Estimates, from a fitted model

ML-estimated band gap [electron volts]:
NaAu(ClO3)4: 3.16
Sb$_3$Hg$_2$I: 1.05
VLi$_2$I$_3$O$_{11}$: 2.56
LiNiAs$_{0.04}$P$_{0.96}$O$_4$: 5.09
Cd$_{12}$Ge$_{17}$(Co$_4$O$_{29}$)$_2$: 2.74
CaB$_{1.8}$Ga$_{0.2}$C$_2$: 1.08
Ni2H2S2O7: 4.26
SrZr$_{0.999}$Sb$_{0.001}$O$_3$: 5.56
P$_2$C: 1.68
Ca1.88Ba2.12P2Te (I-42d): 1.46
cubic neodymium cadmium oxide (Nd$_2$CdO$_4$) (Fd$\bar{3}$m, No. 227): 3.84
Pr$_3$Si$_2$O$_8$Br: 5.61
lanthanum zinc arsenide (LaZn$_6$As$_5$): 0.41
Li$_{26}$Si$_4$Te$_3$N$_{12}$: 3.43
Rb2Zn3Se4: 3.04
indium iron molybdenum oxide (In$_{0.2}$Fe$_{0.8}$MoO$_4$): 1.74